amorphous As46Po27Se27
functional: ML-r2SCAN+D3
remark: a learned potential made the glass
energy of formation per atom: 0.03 eV/atom

glassy Si0.95Sc0.05OxNy (N/(N+O) = 0.27)
functional: ML-r2SCAN
remark: a learned potential made the glass
energy of formation per atom: -2.35 eV/atom

glassy Al0.42Si0.37Ta0.21OxNy (N/(N+O) = 0.24)
functional: ML-r2SCAN
remark: a learned potential made the glass
energy of formation per atom: -2.48 eV/atom

glassy Al0.57Si0.43OxNy (N/(N+O) = 0.35)
functional: ML-r2SCAN
remark: a learned potential made the glass
energy of formation per atom: -2.31 eV/atom

glassy Ge15S50Te35
functional: ML-r2SCAN+D3
remark: a learned potential made the glass
energy of formation per atom: -0.08 eV/atom

glassy Si0.48Y0.41Sc0.11O1.74
functional: ML-r2SCAN
remark: a learned potential made the glass
energy of formation per atom: -3.38 eV/atom

glassy As25Ge6S58Si11
functional: ML-r2SCAN+D3
remark: a learned potential made the glass
energy of formation per atom: -0.28 eV/atom

glassy Ga16Ge13S25Si12Te34
functional: ML-r2SCAN+D3
remark: a learned potential made the glass
energy of formation per atom: -0.27 eV/atom

glassy Al0.47Mg0.24Si0.23Ti0.06O1.525
functional: ML-r2SCAN
remark: a learned potential made the glass
energy of formation per atom: -3.03 eV/atom

glassy GeOxNy (N/(N+O) = 0.27)
functional: ML-r2SCAN
remark: a learned potential made the glass
energy of formation per atom: -1.61 eV/atom

amorphous Al62Si38 oxynitride with 34% N
functional: ML-r2SCAN
remark: a learned potential made the glass
energy of formation per atom: -2.34 eV/atom

amorphous Y40Si36Al12Sc12 oxide
functional: ML-r2SCAN
remark: a learned potential made the glass
energy of formation per atom: -3.40 eV/atom

amorphous Sb53Sr47 oxide
functional: ML-r2SCAN
remark: a learned potential made the glass
energy of formation per atom: -2.39 eV/atom

glassy Si0.5Mg0.31Y0.19O1.595
functional: ML-r2SCAN
remark: a learned potential made the glass
energy of formation per atom: -3.11 eV/atom

glassy Si0.48Al0.34Ta0.18OxNy (N/(N+O) = 0.18)
functional: ML-r2SCAN
remark: a learned potential made the glass
energy of formation per atom: -2.58 eV/atom

amorphous Ga83Al17 oxynitride with 19% N
functional: ML-r2SCAN
remark: a learned potential made the glass
energy of formation per atom: -2.07 eV/atom

glassy Mg0.55Si0.42Ti0.03O1.45
functional: ML-r2SCAN
remark: a learned potential made the glass
energy of formation per atom: -2.94 eV/atom

glassy Al0.45Si0.37Ta0.18O1.865
functional: ML-r2SCAN
remark: a learned potential made the glass
energy of formation per atom: -2.99 eV/atom

glassy Ge0.79Sr0.21O1.79
functional: ML-r2SCAN
remark: a learned potential made the glass
energy of formation per atom: -2.30 eV/atom

glassy Si0.53Al0.32La0.15O1.765
functional: ML-r2SCAN
remark: a learned potential made the glass
energy of formation per atom: -3.11 eV/atom

amorphous Ga68Sb32 oxide
functional: ML-r2SCAN
remark: a learned potential made the glass
energy of formation per atom: -2.11 eV/atom

glassy Ge19Sb14Se53Te14
functional: ML-r2SCAN+D3
remark: a learned potential made the glass
energy of formation per atom: -0.14 eV/atom

glassy Ge31Sb5Te64
functional: ML-r2SCAN+D3
remark: a learned potential made the glass
energy of formation per atom: 0.05 eV/atom

glassy As33Sb20Se47
functional: ML-r2SCAN+D3
remark: a learned potential made the glass
energy of formation per atom: -0.05 eV/atom